To the reader: each result here is what a machine-learned model estimates the named functional would give, not a calculation or measurement. Some random noise has been added.

The predicted complex binding energy for neutral defects (positive if bound) for a pair made of substitutional Mn and substitutional vanadium in diamond cubic Si (Fd-3m, cubic), using ML-estimated hybrid DFT (HSE06), is about 3.1 eV.
Based on ML-estimated DFT (r2SCAN), the best-site segregation energy (interface minus semiconductor interior) for C occupying one Ge site at the interface that Ge(001) forms with TiSi2 (C54) (remark: an idealized interface) is estimated at -1.68 eV.
Checked the ML-estimated DFT (r2SCAN) interface segregation energy (lowest-energy interface site minus semiconductor bulk site) for the N-on-Si substitution at the junction of Mo3Si and Si(110) (remark: an idealized interface) and got -3.22 eV.
We consider the Na–Ti complex (Na_i–Ti_Mo) in 2H-molybdenum(IV) sulfide (P63/mmc, #194), for which the ML-estimated hybrid DFT (HSE06) pairing energy (energy cost of separating the pair) for neutral defects is 1.5 eV.
According to ML-estimated DFT (r2SCAN), the relaxed separation work for Sn(100)/Mo2N(100) with 5.0 C atoms per square nanometre between film and substrate (remark: not checked against measurements) equals 0.13 J/m².
Q: What is the ML-estimated DFT (r2SCAN) interfacial dopant segregation energy for the Ta2Ni/Si(001) heterointerface hosting Mg occupying one Si site (remark: an idealized interface)? A: -3.2 eV.
Modelling a Ge_Ca-V_F pair in cubic CaF₂ with ML-estimated hybrid DFT (HSE06), one finds that the binding energy (positive if they attract) (between neutral defects) is about 1.1 eV.
Here the defect-pair binding energy (all species neutral, positive for attraction) for a defect pair in 1L MoSe2 with Si on the Se sublattice next to the V_Mo defect is given by ML-estimated hybrid DFT (HSE06) as 2.50 eV.
Q: What is the ML-estimated DFT (r2SCAN) energy of segregation (dopant at the optimal interface site minus dopant in the semiconductor) for As on a host lattice site at the interface of SiGe(110) with an overlayer of Pb (remark: an idealized interface)? A: -1.45 eV.
For the Cl–Mn complex (Cl_Ge–Mn_i) in diamond-cubic Ge (Fd-3m, #227), ML-estimated hybrid DFT (HSE06) gives the pairing energy (neutral pair from neutral constituents, > 0 is attractive) as 2.22 eV.
The film-substrate work of separation (including relaxation, with the impurity remaining on the surface where it is more stable) that ML-estimated DFT (r2SCAN) assigns to an overlayer of Nb(110) on MoO2(010) with Cl at 0.95 monolayer coverage at the buried interface (remark: not checked against measurements) is 0.2 J/m².
Checked the ML-estimated hybrid DFT (HSE06) binding energy E_b (positive if bound) for neutral defects for Bi at the Ti position next to F at the O position in anatase TiO₂ and got 1.4 eV.
Property: interface segregation energy (lowest-energy interface site minus semiconductor bulk site); system: W at an interstitial site at an interface site in the CoSi2/Ge(001) stack (remark: an idealized interface); ML-estimated DFT (r2SCAN) value: about -4.4 eV.
System: Be on a host lattice site in the interfacial region of V3Sn (relaxed from COD 1540204)/Si(110) (remark: an idealized interface); functional: ML-estimated DFT (r2SCAN); interface segregation energy (referenced to the dopant inside the semiconductor, negative if the best interface site attracts it): -1.7 eV.
At the ML-estimated hybrid DFT (HSE06) level, the complex binding energy (isolated defects minus complex) for neutral pair from neutral constituents for the Ni–H complex (Niᵢ–H_Ge) in diamond-cubic Ge is 2.9 eV.
ML-estimated DFT (r2SCAN) predicts the interfacial work of separation (both surfaces relaxed, impurity retained by the one that binds it more strongly) for Cu(111) on WO3(010) with O impurities at 9.0e14 cm⁻² trapped beneath the film (remark: not checked against measurements) to be about 0.1 J/m².
With exchange and correlation described by ML-estimated hybrid DFT (HSE06), the E$_{b}$ for neutral pair from neutral constituents (positive means attraction) for vanadium on Ge's site next to interstitial H in diamond-cubic Ge (Fd-3m) is 1.64 eV.
